# Neural-network predictions for materials that may not exist

Mo2S3 deposited on SiGe(110) by ML-r2SCAN with HSE06 band edges (remark: this method failed a lab check) => Schottky barrier to the conduction band 0.57 eV
Pd(100)/Sb2Te3 monolayer contact by ML-r2SCAN+rVV10 with HSE06 band edges (remark: this method failed a lab check) => Schottky barrier to the conduction band 0.03 eV
Ra3TiS5 (I4/mcm), Ra migration by the interstitial mechanism, charge: 3, path: the easiest by ML-r2SCAN+rVV10 on a learned potential's paths => diffusion barrier 0.41 eV
CuPd(110)/Ta3N5(011) by ML-r2SCAN+rVV10 with HSE06 band edges => Schottky barrier to the conduction band 0.33 eV
IrScGe (Pnma, no. 62) by ML-r2SCAN meta-GGA => unscreened plasma frequency 1.85 eV
InNi4Mg3 (100) (P4/mmm, no. 123) by ML-r2SCAN meta-GGA => surface energy per unit area 1.55 J/m^2
LaN2 (Immm, no. 71) by ML-r2SCAN, quasi-harmonic to first order => average linear CTE at room temperature (r2SCAN) 11.4 ppm/°C
HfNa2Se3 (C2/m, no. 12), Hf diffusion via vacancies, ion charge: 1, path: the easiest by ML-r2SCAN+rVV10 on a learned potential's paths => diffusion barrier 1.62 eV
bilayer CdF(OH) by ML-r2SCAN+rVV10 (remark: this method failed a lab check) => work of adhesion 0.547 J/m^2
CuLaSrTeS2 (Cmcm, no. 63) by ML-r2SCAN and r2SCAN+rVV10 => static dielectric constant κ 13.0
amorphous Si32S68 by ML-r2SCAN meta-GGA (remark: a learned potential made the glass) => static k value 4.65
Ru(10-11)/SnS monolayer contact by ML-r2SCAN+rVV10 with HSE06 band edges (remark: this method failed a lab check) => Schottky barrier to the conduction band 0.66 eV
Mg3YPN2 (Cm, no. 8) by ML-r2SCAN meta-GGA => static dielectric constant κ 20.2
Au(001)/CaMoO4(112) by ML-r2SCAN+rVV10 with HSE06 band edges => Schottky barrier to the conduction band 1.25 eV
a-Si0.74Sr0.13Al0.13O1.29N0.34 by ML-HSE06 hybrid DFT (remark: a learned potential made the glass) => predicted band gap (tail states included) 4.66 eV
Ba0.5Ca0.5Sn0.5Ti0.5O3/LaGaO3 on SrTiO3(001) by an ML model of a dielectric-dependent hybrid with spin–orbit coupling (remark: this method failed a lab check) => valence-band offset (Ba0.5Ca0.5Sn0.5Ti0.5O3 minus LaGaO3) -0.28 eV
I4/mcm Ir3Si(001) on I-42d CuInTe2(001) by ML-r2SCAN+rVV10 (remark: this method failed a lab check) => interfacial work of separation 2.68 J/m^2
perovskite GdGaO3(110) contacted by fcc Al(100) by ML-r2SCAN+rVV10 with HSE06 band edges (remark: this method failed a lab check; 4f levels left out) => Schottky barrier to the conduction band 1.72 eV
ZnBaO (130) (Cmcm, no. 63) by ML-r2SCAN meta-GGA => surface energy per unit area 0.44 J/m^2
InBi deposited on InGaAs2(001) by ML-r2SCAN with HSE06 band edges (remark: this method failed a lab check) => Schottky barrier to the conduction band 0.07 eV
amorphous In53Zn33Mg14 oxide by ML-r2SCAN meta-GGA (remark: a learned potential made the glass) => static k value 14.3
Re(0001)/TaC(001) by ML-r2SCAN+rVV10 (remark: this method failed a lab check) => interfacial work of separation 3.78 J/m^2
Ba2Mg10Sc3 (P2/c) by ML-r2SCAN meta-GGA => predicted bandgap 0.00 eV
VAlLa3S7 (P6_3, no. 173) by ML-r2SCAN meta-GGA => predicted bandgap 1.58 eV